These calculated values have been blurred a little, so none is exact.

Note on lanthanum substituting for aluminum next to fluorine substituting for oxygen in α-aluminum oxide (R-3c, no. 167): binding energy (positive if they attract) (between neutral defects) with approximate HSE06 is 0.86 eV.
Next is silicon substituting for hafnium next to sulfur substituting for oxygen in monoclinic hafnia (remark: some electrons of S_O–Si_Hf(-2) may be the host's own; some electrons of Si_Hf(-2) may be the host's own; a level of S_O–Si_Hf may be missing), where approximate HSE06 puts the binding energy (positive if they attract) (Fermi level at the conduction band's bottom) at 0.77 eV.
As for a vertical phosphorene/CdI2 heterostructure of monolayers (remark: this method failed a lab check: barrier for holes), the hole barrier from the lower sheet into the upper with approximate r2SCAN+rVV10 with HSE06 band edges comes out at -1.43 eV.
In the approximate r2SCAN description of migration of the tin interstitial in zinc-blende aluminum arsenide (neutral), the migration barrier (in all three dimensions) is 0.71 eV.
Method: approximate HSE06; property: transition level below conduction band (-1/-3); structure: a hydrogen interstitial next to tin substituting for hafnium in monoclinic hafnia; value: 1.37 eV.
Approximate HSE06 predicts the segregation energy (from the interior of In0.25Ga0.75As) for the In0.25Ga0.75As/GaAs(001) heterojunction with an interfacial O_As defect (1.56 x 10^14 cm^-2) to be about 0.1 eV.
The approximate r2SCAN+rVV10 with HSE06 band edges electron barrier from the lower sheet into the upper for a vertical MoSeTe/ZrS2 heterostructure of monolayers (remark: unreliable, as it has next to no gap) is 1.13 eV.
[approximate r2SCAN (VASP, relaxed)] The segregation energy from the bulk for Sb-doped a-Ti0.50Si0.50/Si contact sample 2 (dopant on Si site 1, layer 2, coordination: 1 Ti + 4 Si) is -0.49 eV.
Approximate HSE06 transition level above valence band (0/-1) for a missing oxygen atom in HZO (Pc, no. 7, alloy in an ordered configuration): 5.1 eV.
Modelling the Si0.5Ge0.5-on-Si(111) heterojunction (remark: the alloy is an ordered stand-in) with approximate HSE06, one finds that the valence band offset (Si0.5Ge0.5 less Si) is about 0.6 eV.
If you need the segregation energy per defect for a Σ9(114) grain boundary in W with N in hole 1, approximate r2SCAN (Ansatz, relaxing) gives -2.02 eV.
System: diffusion of oxygen-site sulfur via oxygen vacancies in rutile germania (+2 charge state); functional: approximate HSE06; migration barrier (within the (0 0 1) plane): 2.07 eV.
The shift of the electron barrier that approximate r2SCAN (VASP, relaxed) assigns to the Ga-for-Ge substitution at site 4 in plane 1 of the a-Ti0.33(Si,Ge)0.67-on-Si0.5Ge0.5 contact (coordination 2 Ti + 1 Ge + 2 Si, sample 4) is about 0.03 eV.
Method: approximate r2SCAN+rVV10 with HSE06 band edges; property: hole barrier; structure: orthorhombic Ag2SiO3 (001) covered by orthorhombic ZrSi (010) (remark: this method failed a lab check: a barrier's change between two metals on one substrate); value: about 2.1 eV.
Result for Te in place of N at the interface of AlN on GaN(0001) (2.85×10¹⁴ per cm²), approximate r2SCAN level, segregation energy (from the interior of AlN): -1.4 eV.
Approximate HSE06 puts the binding energy (positive if they attract) (between neutral defects) for a hydrogen interstitial next to magnesium substituting for zirconium in m-zirconium dioxide at about 4.0 eV.
The predicted lowest energy found relative to the nearest pair (charge -1, 4.52 Å apart) for substitutional zinc next to substitutional bismuth in silicon-I, using approximate r2SCAN, is about 0.80 eV.
Based on approximate r2SCAN, the lowest energy found relative to the nearest pair (charge 0, 3.64 Å apart) for sulfur substituting for nitrogen next to calcium substituting for aluminum in wurtzite aluminum nitride is estimated at -0.14 eV.
